At the ML-DFT-r2SCAN level, HfNiGe (Pc) shows a plasma frequency of 1.13 eV.
According to ML-DFT-r2SCAN, SrCa3Au (Cm) has a plasma frequency of 2.40 eV.
At the ML-DFT-r2SCAN level, Ta2Nb3C4 (C2/m) shows a plasma frequency of 4.11 eV.
At the ML-DFT-r2SCAN level, La5Ta6Si5Ir15Au2 (I4/mmm) shows a plasma frequency of 2.71 eV.
According to ML-DFT-r2SCAN, SrInNi3Ag3Au (Cm) has a plasma frequency of 3.84 eV.
According to ML-DFT-r2SCAN, VAgZn2 (P4/mmm) has a plasma frequency of 4.15 eV.
At the ML-DFT-r2SCAN level, UMn6P4 (P-6m2) shows a plasma frequency of 1.66 eV.
At the ML-DFT-r2SCAN level, YCrIn7Pt3 (P-421m) shows a plasma frequency of 3.17 eV.
At the ML-r2SCAN, from the Fermi surface level, Sc2IrAu (P6122) shows a mean plasma frequency of 3.20 eV.
According to ML-DFT-r2SCAN, Mg8SiGe9Pt2W6 (P1) has a plasma frequency of 1.75 eV.
At the ML-DFT-r2SCAN level, HfZrGa4Si9B9 (P-6c2) shows a plasma frequency of 3.61 eV.
According to ML-r2SCAN+rVV10, Sb3TeSe6 (P21/m) has a plasma frequency of 1.58 eV.
At the ML-DFT-r2SCAN level, Mn2InSc (Pm) shows a plasma frequency of 2.28 eV.
According to ML-DFT-r2SCAN, Mn2Fe6SnRu3 (P-62m) has a plasma frequency of 2.81 eV.
At the ML-DFT-r2SCAN level, LaZnGeF (P4/nmm) shows a plasma frequency of 1.28 eV.
At the ML-DFT-r2SCAN level, Er2Pd5Au5 (Cm) shows a plasma frequency of 3.94 eV.
According to ML-DFT-r2SCAN, LaIr2Ga2 (P4/nmm) has a plasma frequency of 3.80 eV.
According to ML-DFT-r2SCAN, Ag3Pd2Sc4 (C2/m) has a plasma frequency of 3.51 eV.
At the ML-DFT-r2SCAN level, Sc2FeRu (Fm-3m) shows a plasma frequency of 4.40 eV.
According to ML-DFT-r2SCAN, TbFe2Ge2 (I4/mmm) has a plasma frequency of 3.89 eV.
According to ML-DFT-r2SCAN, ScAgGe (Pnma) has a plasma frequency of 1.24 eV.
According to ML-DFT-r2SCAN, La2Mn2Si3 (Cmcm) has a plasma frequency of 1.50 eV.
At the ML-DFT-r2SCAN level, Ba9Sr15Ca10Zn6 (Immm) shows a plasma frequency of 1.34 eV.
According to ML-DFT-r2SCAN, Mn4Fe4Si3Ge (P42/nmc) has a plasma frequency of 2.90 eV.